{"compound": "amorphous (SiO2)0.87(MgO)0.093(La2O3)0.036", "method": "ML-r²SCAN", "remark": "a learned potential made the glass", "formation energy [eV/atom]": -2.97}